Surrogate-model predictions

With ML-r2SCAN+rVV10, we obtain for Na(110) in contact with GeO$_2$(100) (rutile structure) (remark: this method failed a lab check: a work of adhesion's change between two substrates) an interfacial work of separation of 1.43 J/m2.
With ML-r2SCAN+rVV10, we obtain for ScAl$_3$(111)/ThP(100) an interfacial work of separation of 1.53 J/m2.
With ML-r2SCAN+rVV10, we obtain for rhombohedral LaAlO$_3$(10$\bar{1}$4)/K$_3$OI(100) an interfacial work of separation of 1.14 J/m2.
Calculations on Cmcm TaB(111) on I-42d ZnGeAs2(100) with ML-r2SCAN+rVV10 (remark: this method failed a lab check: work of separation) yield an interfacial work of separation of 2.2 J/m2.
Calculations on Li(110) in contact with Ta$_3$N$_5$(110) (pseudobrookite structure) with ML-r2SCAN+rVV10 (remark: this method failed its lab check) yield an interfacial work of separation of 1.67 J/m2.
With ML-r2SCAN+rVV10, we obtain for ScGe(010)/Be(0001) an interfacial work of separation of 2.24 J/m2.
With ML-r2SCAN+rVV10, we obtain for CuAu$_3$(110)/GdScO$_3$(100) (remark: this method failed a lab check: work of separation) an interfacial work of separation of 1.61 J/m2.
With ML-r2SCAN+rVV10, we obtain for CoSi$_2$(111)/PrH$_2$(111) an interfacial work of separation of 2.8 J/m2.
Calculations on CuPd(110) in contact with NaF(110) (rock salt structure) with ML-r2SCAN+rVV10 (remark: this method failed a lab check: a work of adhesion's change between two substrates) yield an interfacial work of separation of 0.66 J/m2.
Calculations on TiO$_2$(101) [I4$_1$/amd]/BP(110) with ML-r2SCAN+rVV10 yield an interfacial work of separation of 0.92 J/m2.
With ML-r2SCAN+rVV10, we obtain for NdSb(100)/AlTi$_4$N$_3$(0001) an interfacial work of separation of 2.37 J/m2.
With ML-r2SCAN+rVV10, we obtain for R-3m KSmS2(0001) on Fm-3m HfO2(111) an interfacial work of separation of 0.26 J/m2.
Calculations on zinc-blende BN(110)/SrS(100) with ML-r2SCAN+rVV10 yield an interfacial work of separation of 0.51 J/m2.
With ML-r2SCAN+rVV10, we obtain for P42/n Nb3Si(100) on P63/mmc Ti(0001) an interfacial work of separation of 4.37 J/m2.
Calculations on Ga(010) in contact with NbO(110) (niobium monoxide structure) with ML-r2SCAN+rVV10 (remark: this method has passed no lab check, and failed one on pairs that react) yield an interfacial work of separation of 2.54 J/m2.
With ML-r2SCAN+rVV10, we obtain for TaB(010)/CsS(101) (remark: this method failed a lab check: work of separation) an interfacial work of separation of 0.75 J/m2.
With ML-r2SCAN+rVV10, we obtain for Ni$_3$N(10$\bar{1}$1)/hexagonal NbN(10$\bar{1}$1) an interfacial work of separation of 4.29 J/m2.
With ML-r2SCAN+rVV10, we obtain for CoB(110)/NdTe(100) an interfacial work of separation of 2.32 J/m2.
With ML-r2SCAN+rVV10, we obtain for ZrTe(10$\bar{1}$1)/PdCoO$_2$(01$\bar{1}$5) an interfacial work of separation of 3.69 J/m2.
With ML-r2SCAN+rVV10, we obtain for Cr$_2$AlC(10$\bar{1}$0)/Hf(0001) an interfacial work of separation of 3.3 J/m2.
Calculations on ZrS(001)/LiF(100) with ML-r2SCAN+rVV10 (remark: this method failed a lab check: work of separation) yield an interfacial work of separation of 0.29 J/m2.
With ML-r2SCAN+rVV10, we obtain for Ni(111)/NbB(001) an interfacial work of separation of 4.3 J/m2.
With ML-r2SCAN+rVV10, we obtain for SrWO$_4$(101)/CdAs$_2$O$_6$(10$\bar{1}$0) an interfacial work of separation of 0.64 J/m2.
With ML-r2SCAN+rVV10, we obtain for Fm-3m GeTe(111) on R-3m Bi2Te2Se(0001) an interfacial work of separation of 0.44 J/m2.
Calculations on Ni$_3$Sn$_4$(100)/Co$_2$B(101) with ML-r2SCAN+rVV10 yield an interfacial work of separation of 3.6 J/m2.
Calculations on Cu$_3$Au(111) in contact with YF$_3$(010) (β-YF3 structure) with ML-r2SCAN+rVV10 (remark: this method failed a lab check: a work of adhesion's change between two substrates) yield an interfacial work of separation of 0.38 J/m2.
Calculations on cubic ZnS(100)/WO$_3$(001) with ML-r2SCAN+rVV10 yield an interfacial work of separation of 1.04 J/m2.
With ML-r2SCAN+rVV10, we obtain for Cmce CoGe2(110) on Pnma IrGe(001) an interfacial work of separation of 2.71 J/m2.
With ML-r2SCAN+rVV10, we obtain for ε-GaSe(0001)/Na$_3$P(0001) an interfacial work of separation of 0.31 J/m2.
Calculations on R-3c Ni3C(01-12) on Pm-3m LaMg(110) with ML-r2SCAN+rVV10 yield an interfacial work of separation of 3.52 J/m2.
With ML-r2SCAN+rVV10, we obtain for Fm-3m RbCl(100) on P63/mmc BaAgP(10-10) an interfacial work of separation of 0.53 J/m2.
With ML-r2SCAN+rVV10, we obtain for Ba$_2$ZnSb$_2$(110)/PrNbO$_4$(22$\bar{1}$) an interfacial work of separation of 0.65 J/m2.